Compound & Symmetry & Case & Method & Remark & (+1/0) charge transition level above the VBM [eV] \\
\hline
SrFe6O4(PO4)4 & P-1 & Mn(Fe) center & ML-HSE06 & further charges may be stable & 1.13 \\
ZnGa2SnAs4 & I-42m & Sn on Ga's site & ML-HSE06 & further charges may be stable & 0.99 \\
SrZnF4 & I4_1/a & S(F) center & ML-r2SCAN with HSE06 band edges & further charges may be stable & 3.29 \\
GeO & Pnma & Sb on Ge's site & ML-r2SCAN+rVV10 with HSE06 band edges & further charges may be stable & 1.82 \\